Q: What does ML-r²SCAN give for Pm6AlCuBi4S17 (space group P63)?
A: The vibrational free energy (50 K) is 32.2 meV/atom.

Task: estimate the ML-r²SCAN+rVV10 result for PoF4 (space group P212121).
Answer: vibrational free energy (50 K) 45.4 meV/atom

Task: estimate the ML-r²SCAN+U result for CoLiNi₅O₈ (space group Immm).
Answer: vibrational free energy (50 K) 70.2 meV/atom

Q: What does ML-r²SCAN give for Bi₃O₁₂Sb₅ (space group Fd3̄m)?
A: The vibrational free energy (50 K) is 50.2 meV/atom.

Q: What does ML-r²SCAN give for La4Si3C3N12 (space group Cc)?
A: The vibrational free energy (50 K) is 96.7 meV/atom.

Task: estimate the ML-r²SCAN result for Cu₅Ge₃Ni₁₀P₂Sb (space group P3m1).
Answer: vibrational free energy (50 K) 33.6 meV/atom

Q: What does ML-r²SCAN give for LaPd₂ (space group Fd3̄m)?
A: The vibrational free energy (50 K) is 18.0 meV/atom.

Task: estimate the ML-r²SCAN result for CuLu₃O₅ (space group P3̄c1).
Answer: vibrational free energy (50 K) 55.4 meV/atom

Task: estimate the ML-r²SCAN result for In₃Na (space group I4̄m2).
Answer: vibrational free energy (50 K) 14.3 meV/atom

Task: estimate the ML-r²SCAN result for F₄Na₂Zn (space group P2₁/c).
Answer: vibrational free energy (50 K) 43.3 meV/atom

Q: What does ML-r²SCAN give for AlNa₂O₆Rb₄Sb (space group Cmme)?
A: The vibrational free energy (50 K) is 47.5 meV/atom.

Q: What does ML-r²SCAN give for LiO₈Te₂Y (space group I4̄)?
A: The vibrational free energy (50 K) is 69.0 meV/atom.

Task: estimate the ML-r²SCAN result for SbCuOS (space group F222).
Answer: vibrational free energy (50 K) 39.9 meV/atom

Task: estimate the ML-r²SCAN result for Na4SnS4 (space group P-421c).
Answer: vibrational free energy (50 K) 32.2 meV/atom

Task: estimate the ML-r²SCAN result for Rb2ZnH4 (space group Pnma).
Answer: vibrational free energy (50 K) 98.8 meV/atom

Task: estimate the ML-r²SCAN result for O₁₂TeY₆ (space group R3̄).
Answer: vibrational free energy (50 K) 64.0 meV/atom

Task: estimate the ML-r²SCAN+U result for CuF₆GaNa (space group P3̄1c).
Answer: vibrational free energy (50 K) 51.3 meV/atom

Q: What does ML-r²SCAN give for La3As2O7Br (space group P42/mnm)?
A: The vibrational free energy (50 K) is 53.3 meV/atom.

Task: estimate the ML-r²SCAN result for Mg4In3CuIr (space group P-1).
Answer: vibrational free energy (50 K) 26.9 meV/atom

Task: estimate the ML-r²SCAN result for BaCaO₇V₂ (space group Pnma).
Answer: vibrational free energy (50 K) 68.4 meV/atom

Q: What does ML-r²SCAN give for BiInIr₂Ta₂ (space group I4̄2d)?
A: The vibrational free energy (50 K) is 25.7 meV/atom.

Q: What does ML-r²SCAN give for O₇SbScY₂ (space group Imma)?
A: The vibrational free energy (50 K) is 66.3 meV/atom.

Q: What does ML-r²SCAN+U give for BaMnF4 (space group P21/c)?
A: The vibrational free energy (50 K) is 38.6 meV/atom.

Task: estimate the ML-r²SCAN result for Al₄Mn (space group Im3̄m).
Answer: vibrational free energy (50 K) 47.0 meV/atom

Task: estimate the ML-r²SCAN result for MgGa2 (space group Imma).
Answer: vibrational free energy (50 K) 27.0 meV/atom

Task: estimate the ML-r²SCAN result for dipotassium tungstate (space group Pmmm).
Answer: vibrational free energy (50 K) 55.5 meV/atom

Task: estimate the ML-r²SCAN result for cadmium selenide (space group P6₃mc).
Answer: vibrational free energy (50 K) 20.6 meV/atom

Q: What does ML-r²SCAN give for MgMoN₂ (space group P6₃mc)?
A: The vibrational free energy (50 K) is 85.0 meV/atom.

Task: estimate the ML-r²SCAN result for indium antimonate (space group P2/c).
Answer: vibrational free energy (50 K) 70.4 meV/atom

Q: What does ML-r²SCAN give for Sr2LaTc3O14 (space group Pnma)?
A: The vibrational free energy (50 K) is 67.8 meV/atom.

Task: estimate the ML-r²SCAN result for C₃Hf₆N₂O (space group C2/m).
Answer: vibrational free energy (50 K) 61.9 meV/atom

Task: estimate the ML-r²SCAN+rVV10 result for cubic perovskite rubidium magnesium chloride.
Answer: vibrational free energy (50 K) 27.0 meV/atom